Estimated by a model fitted to DFT

We ran estimated r2SCAN+rVV10 on P6222 NbGe2(10-10) on Fm-3m Pt(100) and found that its work of separation W_sep is 4.26 J/m^2.
We ran estimated r2SCAN+rVV10 on I-42m Cu2CdSiTe4(001) on Pa-3 PtAs2(100) and found that its work of separation W_sep is 0.89 J/m^2.